Properties predicted by machine learning (not first-principles results):

ML-r²SCAN+rVV10 gives a neutral Se-site vacancy in rhombohedral Sr3Ca2As2Se2 (space group R-3m) (Se-rich) a formation enthalpy of 5.23 eV.

ML-DFT (r2SCAN) predicts that SrFe15Cu6Pd2 (space group Pm-3m) has a shear elastic modulus of 46.8 GPa.